Learned estimates of DFT results for known or invented materials

| formula | symmetry | case | theory | tunnelling percent of conductivity |
|---|---|---|---|---|
| GaCsTeS | Cc | for T = 300 K | ML-r2SCAN+rVV10 | 9.0 |
| In<sub>2</sub>RaF<sub>8</sub> | C2/m | for T = 300 K | ML-r²SCAN | 15.4 |
| Ag2ZnTiSe4 | I-4 | at 300 K | ML-r²SCAN | 25.6 |
| CuMgP2O7 | P21/c | at 300 K | ML-r²SCAN | 10.3 |
| VTiBe<sub>2</sub>O<sub>6</sub> | P2<sub>1</sub>/c | for T = 300 K | ML-r2SCAN+U | 7.8 |
| NiFeTi4O10 | Amm2 | at 300 K | ML-r2SCAN+U | 10.4 |
| MgSb2S4 | R-3m | at 300 K | ML-r2SCAN+rVV10 | 13.2 |
| SrInBO<sub>3</sub>F<sub>2</sub> | P-62c | for T = 300 K | ML-r²SCAN | 37.4 |
| AgB<sub>3</sub>As<sub>2</sub>Se<sub>2</sub> | P321 | for T = 300 K | ML-r²SCAN | 6.2 |
| rhenium tetrabromide (ReBr<sub>4</sub>) | P2/c | for T = 300 K | ML-r2SCAN+rVV10 | 8.9 |
| HfLa<sub>2</sub>CaO<sub>6</sub> | P-43n | for T = 300 K | ML-r²SCAN | 21.9 |
| ZnRb<sub>2</sub>O<sub>2</sub> | I4/mmm | for T = 300 K | ML-r²SCAN | 8.2 |
| Sc<sub>4</sub>S<sub>5</sub>Se | C2/m | for T = 300 K | ML-r2SCAN+rVV10 | 4.6 |
| MnLa<sub>2</sub>MgS<sub>5</sub> | I4/mcm | for T = 300 K | ML-r²SCAN | 15.7 |
| Sm4Te3O12 | R3c | at 300 K | ML-r²SCAN | 37.8 |
| CdLuRbTe<sub>3</sub> | Cmcm | for T = 300 K | ML-r2SCAN+rVV10 | 7.4 |
| La<sub>2</sub>Br<sub>5</sub> | P2<sub>1</sub>/m | for T = 300 K | ML-r2SCAN+rVV10 | 7.7 |
| Fr7RbGa4F20 | Imm2 | at 300 K | ML-r²SCAN | 41.2 |
| La2Te5W3O22 | P21/c | at 300 K | ML-r²SCAN | 35.9 |
| In3Se4S2 | P-1 | at 300 K | ML-r2SCAN+rVV10 | 9.2 |
| ZnMgSeS | P3m1 | for T = 300 K | ML-r²SCAN | 0.3 |
| Pb<sub>3</sub>Se<sub>4</sub>I<sub>2</sub> | C2/c | for T = 300 K | ML-r2SCAN+rVV10 | 33.0 |
| Ta<sub>4</sub>RbN<sub>7</sub> | Pnma | for T = 300 K | ML-r²SCAN | 11.8 |
| TiNa<sub>5</sub>TeCl<sub>2</sub>O<sub>10</sub> | C2/c | for T = 300 K | ML-r²SCAN | 33.8 |
| KAcPdO3 | C2/m | at 300 K | ML-r²SCAN | 7.8 |
| TbMg<sub>3</sub>O<sub>3</sub>Cl<sub>3</sub> | Pnma | for T = 300 K | ML-r²SCAN | 13.4 |
| CoCu<sub>2</sub>La<sub>3</sub>O<sub>9</sub> | P-3m1 | for T = 300 K | ML-r2SCAN+U | 15.0 |
| CoFeGaO4 | Imma | at 300 K | ML-r2SCAN+U | 2.1 |
| Al<sub>4</sub>ZnAs<sub>4</sub>Se | R3m | for T = 300 K | ML-r²SCAN | 0.4 |
| Ba2CuBi3Te3S6 | P21 | at 300 K | ML-r²SCAN | 32.9 |
| Zn<sub>3</sub>BO<sub>3</sub>As | P6<sub>3</sub>/mmc | for T = 300 K | ML-r²SCAN | 4.1 |
| VRa<sub>5</sub>Sb<sub>5</sub> | Pbcm | for T = 300 K | ML-r²SCAN | 13.2 |